Estimates for ideal, clean interfaces

1. I4/mcm KN3(112) on Ibam SiSe2(010): surrogate r2SCAN+rVV10 work of separation 0.18 J/m²
2. tetragonal AgGaS$_{2}$(103)/trigonal MgBe$_{2}$N$_{2}$(10$\bar{1}$1): surrogate r2SCAN+rVV10 work of separation 0.48 J/m²
3. orthorhombic SrHfO$_{3}$(001)/tetragonal CuAlS$_{2}$(101): surrogate r2SCAN+rVV10 work of separation 1.57 J/m²
4. cubic Ag$_{3}$PO$_{4}$(110)/orthorhombic SrZrO$_{3}$(001): surrogate r2SCAN+rVV10 work of separation 1.5 J/m²
5. rhombohedral Sb(0001)/cubic PrB$_{6}$(111): surrogate r2SCAN+rVV10 work of separation 0.54 J/m²
6. Im-3m Cr(100) on Fd-3m YIr2(110): surrogate r2SCAN+rVV10 work of separation 4.21 J/m²
7. tetragonal CuAlS$_{2}$(110)/c-BN(100): surrogate r2SCAN+rVV10 work of separation 1.48 J/m²
8. rock-salt NdTe(100)/zinc-blende AlSb(110): surrogate r2SCAN+rVV10 (remark: this method failed a lab check: work of separation) work of separation 0.78 J/m²
9. cubic SrTl(110)/cubic ZnSe(110): surrogate r2SCAN+rVV10 (remark: this method failed a lab check: work of separation) work of separation 1.07 J/m²
10. AuCu3-type TmIn$_{3}$(111)/fluorite CaF$_{2}$(111): surrogate r2SCAN+rVV10 (remark: this method failed a lab check: work of separation) work of separation 0.61 J/m²
11. hexagonal ZnO(0001)B/rhombohedral KPrO$_{2}$(0001): surrogate r2SCAN+rVV10 work of separation 1.12 J/m²
12. tetragonal Ta$_{2}$Ni(110)/hexagonal MoS$_{2}$(0001): surrogate r2SCAN+rVV10 (remark: this method failed a lab check: work of separation) work of separation 1.96 J/m²
13. β-TeO$_{3}$(0001)/rhombohedral InF$_{3}$(11$\bar{2}$0): surrogate r2SCAN+rVV10 work of separation 1.23 J/m²
14. bcc Na(110)/rhombohedral ZrCl$_{2}$(0001): surrogate r2SCAN+rVV10 (remark: this method failed a lab check: work of separation) work of separation 0.19 J/m²
15. cubic Rb$_{2}$Te(111)/orthorhombic KCuO$_{2}$(010): surrogate r2SCAN+rVV10 work of separation 0.47 J/m²
16. tetragonal Zr$_{2}$Si(001)/rhombohedral B$_{13}$C$_{2}$(0001): surrogate r2SCAN+rVV10 work of separation 4.27 J/m²
17. P63/mcm Y5Ge3(10-10) on Pnma Co2Si(001): surrogate r2SCAN+rVV10 work of separation 3.14 J/m²
18. cubic V$_{3}$Sb(110)/cubic TaIr$_{3}$(110): surrogate r2SCAN+rVV10 work of separation 6.9 J/m²
19. cubic Fe(110)/trigonal SrMg$_{2}$As$_{2}$(10$\bar{1}$1): surrogate r2SCAN+rVV10 (remark: this method failed a lab check: work of separation) work of separation 1.41 J/m²
20. Imm2 Cu2SnTe3(010) on P63/mmc BaAgSb(10-10): surrogate r2SCAN+rVV10 (remark: this method failed a lab check: work of separation) work of separation 0.87 J/m²
21. film of Zr(0001) on NaTaO$_{3}$(120): surrogate r2SCAN+rVV10 (remark: this method failed a lab check: a work of adhesion's change between two substrates) work of separation 2.27 J/m²
22. δ-Ni$_{2}$Si(001)/wurtzite-derived Zn$_{2}$PN$_{3}$(100): surrogate r2SCAN+rVV10 (remark: this method failed a lab check: work of separation) work of separation 1.84 J/m²
23. tetragonal Cu$_{2}$ZnSnSe$_{4}$(100)/tetragonal Ba$_{2}$ZrO$_{4}$(001): surrogate r2SCAN+rVV10 work of separation 0.43 J/m²
24. trigonal CaSb$_{2}$O$_{6}$(10$\bar{1}$1)/tetragonal SrMoO$_{4}$(101): surrogate r2SCAN+rVV10 work of separation 1.34 J/m²
25. cubic TmMg(110)/cubic RbH(110): surrogate r2SCAN+rVV10 (remark: this method failed a lab check: work of separation) work of separation 0.88 J/m²
26. Fm-3m Th(100) on R-3 BaSnF6(10-10): surrogate r2SCAN+rVV10 (remark: this method failed a lab check: work of separation) work of separation 2.4 J/m²
27. Pm-3m VIr3(111) on C2/m Nb6C5(11-1): surrogate r2SCAN+rVV10 work of separation 3.89 J/m²
28. β′-TaRu(101)/cubic YZn(110): surrogate r2SCAN+rVV10 work of separation 3.26 J/m²
29. tetragonal NbPd$_{3}$(101)/orthorhombic ScSi(111): surrogate r2SCAN+rVV10 work of separation 3.21 J/m²
30. cubic Ir(100)/trigonal MgI$_{2}$(0001): surrogate r2SCAN+rVV10 (remark: this method failed a lab check: work of separation) work of separation 0.46 J/m²
31. hexagonal MnAs(10$\bar{1}$0)/tetragonal KAgO(101): surrogate r2SCAN+rVV10 (remark: this method failed a lab check: work of separation) work of separation 0.54 J/m²
32. rhombohedral Ba$_{2}$NF(01$\bar{1}$2)/orthorhombic Pb$_{2}$OClF(001): surrogate r2SCAN+rVV10 work of separation 0.47 J/m²